Estimates for ideal, clean interfaces

{"formula": "RuAl(110)/CrB-type TaB(101) interface", "xc": "ML-estimated r2SCAN+rVV10", "remark": "this method has passed no lab check, and failed one on pairs that react", "interfacial work of separation [J/m²]": 4.1}
{"formula": "Nb4N5(001) on a PbSe(100) substrate", "xc": "ML-estimated r2SCAN+rVV10", "remark": "this method failed a lab check: work of separation", "interfacial work of separation [J/m²]": 0.9}
{"formula": "P63/mmc Ti(10-10) on P-6m2 ZrTe(11-20)", "xc": "ML-estimated r2SCAN+rVV10", "interfacial work of separation [J/m²]": 2.7}
{"formula": "P-421c Pd4S(100) on I41/amd YPO4(110)", "xc": "ML-estimated r2SCAN+rVV10", "remark": "this method failed a lab check: work of separation", "interfacial work of separation [J/m²]": 0.8}
{"formula": "Pt(111) on Ti-ended Ti2AlN(0001) (211 MAX structure)", "xc": "ML-estimated r2SCAN+rVV10", "remark": "this method has passed no lab check, and failed one on pairs that react", "interfacial work of separation [J/m²]": 6.6}
{"formula": "Fe(110)/Y-terminated aluminium diboride-type YB2(11−21) interface", "xc": "ML-estimated r2SCAN+rVV10", "remark": "this method has passed no lab check, and failed one on pairs that react", "interfacial work of separation [J/m²]": 2.9}
{"formula": "P21/c Ca3WO6(10-1) on P21/c Ba2TiO4(001)", "xc": "ML-estimated r2SCAN+rVV10", "interfacial work of separation [J/m²]": 1.3}
{"formula": "PdCoO2(0001) on a Ca2SiO4(100) substrate", "xc": "ML-estimated r2SCAN+rVV10", "remark": "this method failed a lab check: work of separation", "interfacial work of separation [J/m²]": 1.3}